Properties predicted by machine learning for real and hypothetical materials (not simulated directly)

Calculations on TiC(100)/monolayer WSSe (S side down) with ML-r2SCAN+rVV10 yield an unrelaxed interfacial cleavage energy of 0.43 J m⁻².
With ML-r2SCAN+rVV10, we obtain for TiN(100)/monolayer SnS2 an unrelaxed interfacial cleavage energy of 1.21 J m⁻².
Calculations on Pt(110)/monolayer ZrS3 with ML-r2SCAN+rVV10 yield an unrelaxed interfacial cleavage energy of 2.29 J m⁻².
With ML-r2SCAN+rVV10, we obtain for Sn(101)/monolayer BiOI an unrelaxed interfacial cleavage energy of 0.27 J m⁻².